Estimates, from a fitted model

Columns: ML-estimated band gap [electron volts]; ML-estimated volume per atom [Å³]; ML-estimated characteristic Debye temperature [K]; ML-estimated Young's modulus [GPa]; ML-estimated linear thermal expansion coefficient [×10⁻⁶ K⁻¹]
K₀.₉₅O₃PdRb₀.₀₅Sm: 1.70 15.32 370 120 12.4
Er₄Si₃Se₁₂: 2.03 25.3 210 58 10.5
Rb₂Sn₂S₈Cd₃: 2.56 28.0 180 32 15.8
Cs₂Cl₂SeO₄: 4.30 24.4 140 14 42.4
CsVSr0.98Ba0.02O4: 3.81 18.06 280 57 18.5
Rb2TeCl4S2: 2.47 30.4 150 17 37.1
CaSmSi3AsO7: 3.63 14.66 430 110 7.9
TaPbO₂Cl: 1.81 17.77 210 90 12.8